Surrogate-model predictions

Q: What does ML-predicted HSE06 give for a single Mn atom replacing Hf in the first coordination shell of substitutional N on the O site in polar orthorhombic HfO2 in Pca21?
A: The energy released by the reaction Mn_Hf(0) + N_O(+3) → Mn_Hf–N_O(+3) is 1.36 eV.

Task: estimate the ML-estimated HSE06 result for substitutional Sb on the Si site next to substitutional Se on the Si site in diamond cubic Si in Fd-3m.
Answer: binding energy (positive if they attract) (Sb_Si(+1) + Se_Si(0) + e⁻ → Sb_Si–Se_Si(0)) 0.78 eV

Q: What does surrogate HSE06 give for the P_Si-S_C pair in zinc-blende SiC?
A: The fixed-charge binding energy for P_Si(+1) + S_C(+2) → P_Si–S_C(+3) is -1.47 eV.

Q: What does ML-predicted HSE06 give for a F interstitial paired with interstitial Li in α-quartz SiO2?
A: The binding energy (positive if they attract) (F_i(-1) + Li_i(-1) → F_i–Li_i(-2)) is -0.19 eV.

Q: What does ML-estimated HSE06 give for a titanium atom occupying an aluminum site beside a tantalum atom occupying an aluminum site in corundum (Al2O3)?
A: The binding energy of the pair in charge state -1 is 0.96 eV.

Q: What does surrogate HSE06 give for a complex of an extra, interstitial fluorine atom and a lithium interstitial in baddeleyite (ZrO2)?
A: The neutral complex dissociation energy is 4.41 eV.

Task: estimate the ML-HSE06 result for the 1NN complex of the Cu interstitial with one Li atom in place of a host W atom in bulk 2H-WS2.
Answer: binding energy, neutral complex from neutral partners 2.4 eV